Predictions of a model fitted to DFT for known or invented materials (not simulated directly)

crystal	space group	theory	mean electron mass [electron masses]
LaBe3H9	P1	ML-r2SCAN	1.3